Estimates for ideal, clean interfaces

Q: What does ML-estimated r2SCAN+rVV10 give for the tetragonal La2Pd2O5 (110)/monoclinic SrAl4O7 (100) interface?
A: The work of separation is 1.5 J/m².

Q: What does ML-estimated r2SCAN+rVV10 give for an AgMg (110)/anti-rutile-structured Ti2N (101) stack (remark: this method has passed no lab check, and failed one on pairs that react)?
A: The work of separation is 2.2 J/m².

Q: What does ML-estimated r2SCAN+rVV10 give for the cubic CdF2 (110)/orthorhombic RuAs2 (010) interface?
A: The work of separation is 0.8 J/m².

Task: estimate the ML-estimated r2SCAN+rVV10 result for the cubic AuZn (100)/β′-NbRu (101) interface.
Answer: work of separation 3.3 J/m²

Task: estimate the ML-estimated r2SCAN+rVV10 result for the C15 ZrW2 (110)/orthorhombic Ca3SiO (100) interface (remark: this method failed a lab check: work of separation).
Answer: work of separation 1.8 J/m²

Q: What does ML-estimated r2SCAN+rVV10 give for the D022 NbGa3 (112)/cubic LuRh2 (110) interface?
A: The work of separation is 3.4 J/m².

Task: estimate the ML-estimated r2SCAN+rVV10 result for the tetragonal Fe2B (001)/cubic Sc2O3 (100) interface (remark: this method failed a lab check: work of separation).
Answer: work of separation 1.4 J/m²

Task: estimate the ML-estimated r2SCAN+rVV10 result for the AlB2-type YSi2 (11-20)/cubic V3Ge (100) interface.
Answer: work of separation 3 J/m²

Q: What does ML-estimated r2SCAN+rVV10 give for the CsCl-type LiTl (100)/orthorhombic CoAsS (010) interface (remark: this method failed a lab check: work of separation)?
A: The work of separation is 1.4 J/m².

Q: What does ML-estimated r2SCAN+rVV10 give for a Ti (0001)/antifluorite-structured Na2O (111) stack (remark: this method failed a lab check: a work of adhesion's change between two substrates)?
A: The work of separation is 1 J/m².

Q: What does ML-estimated r2SCAN+rVV10 give for the hexagonal Nb2GaC (0001)/tetragonal Ir3Si (101) interface?
A: The work of separation is 6.3 J/m².

Task: estimate the ML-estimated r2SCAN+rVV10 result for Pnnm Zr2Se(100) on C2/m Hf2Te(001).
Answer: work of separation 1.2 J/m²